# Learned estimates of DFT results for possibly hypothetical materials (not calculations)

Crystal, Space group, Functional, Phonon-limited resistivity at 300 K [μΩ cm]
Ca5Ru2, No. 15, ML-DFT-r2SCAN, 61
La4Sc12NbRh3Au3, No. 194, ML-DFT-r2SCAN, 185
Hf4In5Al, No. 83, ML-DFT-r2SCAN, 24.6
NiAl6, No. 63, ML-DFT-r2SCAN, 14.2
Ca6Zn17Fe2Mo3N2, No. 227, ML-DFT-PBEsol, 103
MgZr2SnAu8, No. 68, ML-DFT-r2SCAN, 31.9
Zr3Sc4Zn5Ga12, No. 123, ML-DFT-r2SCAN, 19.1
Y3ZrN4, No. 65, ML-DFT-r2SCAN, 16.1
ZrTcBeB3, No. 156, ML-DFT-r2SCAN, 32.6
CaZr2Co6Ni5, P4mm, ML-DFT-r2SCAN, 28.5
YTi2B, No. 180, ML-DFT-r2SCAN, 110
LaPtSn, Pnma, ML-PBEsol + SOC, 75